We used a machine-learned model to estimate what the named method would give for every value below; these are not calculations or measurements. Some random noise has been added.

System: the W/Ge (111) heterointerface hosting the W interstitial (remark: an idealized interface); functional: ML-r²SCAN; segregation energy (energy change on moving the dopant from inside the semiconductor to its most stable interface site): -3.81 eV.
The separation energy per unit area (after relaxation, impurity kept on the side that minimizes the energy) that ML-r²SCAN assigns to the interface between Mo (110) and Sr-terminated SrHfO₃ (101) containing 12.1 atoms of B per square nanometre (remark: not checked against measurements) is 1.83 J/m^2.
The entry for an interstitial Au atom bound to a vacancy whose nearest neighbours include two Be in diamond cubic Si (Fd-3m, No. 227) records the ML-HSE interstitial binding energy (relative to the existing neutral cluster and a distant neutral interstitial, positive if bound) as 5.0 eV.
Within the ML-HSE approximation, the binding energy E_b for neutral defects (energy released on pairing) for a Bi_Ti-Fe_Ti pair in anatase titanium dioxide (I41/amd) takes the value 3.4 eV.
